Surrogate-model predictions

ML-r²SCAN+rVV10 predicts that tetragonal V3S(100) deposited on cubic NaF(100) (remark: this method failed a lab check: work of separation) has a work of separation of 0.92 J/m².
ML-r²SCAN+rVV10 predicts that hexagonal Os(0001) deposited on rhombohedral ZnGeO3(0001) (remark: this method failed a lab check: work of separation) has a work of separation of 1.23 J/m².
ML-r²SCAN+rVV10 gives hexagonal NiSb(0001) deposited on orthorhombic MoP2(010) a work of separation of 2.54 J/m².
ML-r²SCAN+rVV10 predicts that cubic CdO(100) deposited on orthorhombic Ba2ZnSb2(010) has a work of separation of 0.86 J/m².
ML-r²SCAN+rVV10 predicts that cubic TmNiSb(110) deposited on cubic La2Hf2O7(110) has a work of separation of 1.02 J/m².
ML-r²SCAN+rVV10 predicts that Cmcm LaRh(010) on I4/mmm Pt2Si(101) has a work of separation of 2.51 J/m².
ML-r²SCAN+rVV10 gives P4/mmm NbRu(101) on R-3m Sr3V2O8(01-12) (remark: this method failed a lab check: work of separation) a work of separation of 1.72 J/m².
ML-r²SCAN+rVV10 predicts that hexagonal Cd(0001) deposited on cubic PtSn2(111) has a work of separation of 1 J/m².
ML-r²SCAN+rVV10 predicts that tetragonal Zr5Te4(110) deposited on cubic KMgF3(110) (remark: this method failed a lab check: work of separation) has a work of separation of 0.54 J/m².
ML-r²SCAN+rVV10 predicts that P63/mmc Ru(0001) on C2/m TaTe2(20-1) has a work of separation of 1.86 J/m².
ML-r²SCAN+rVV10 predicts that cubic NaH(100) deposited on rhombohedral IrF3(10-11) has a work of separation of 2.45 J/m².
ML-r²SCAN+rVV10 gives orthorhombic TaB(111) deposited on cubic TmAu(110) a work of separation of 3.06 J/m².
ML-r²SCAN+rVV10 gives rhombohedral Al4C3(0001) deposited on cubic CaF2(111) a work of separation of 0.42 J/m².
ML-r²SCAN+rVV10 predicts that cubic Ir2P(111) deposited on cubic PrB6(111) has a work of separation of 2.6 J/m².
ML-r²SCAN+rVV10 gives Pt(001) on a LiAlO2(100) substrate (remark: this method failed a lab check: a work of adhesion's change between two substrates) a work of separation of 0.69 J/m².
ML-r²SCAN+rVV10 gives Fm-3m K2SnCl6(110) on Pnma GdScO3(001) a work of separation of 1.15 J/m².